Surrogate-model predictions

theta-Al2O3 in C2/m, Hf–Co defect pair (Hf_Al–Co_i)
functional: ML-HSE06 hybrid DFT
remark: shallow levels aren't counted
(2+/3+) defect level above the top of the valence band: 1.73 eV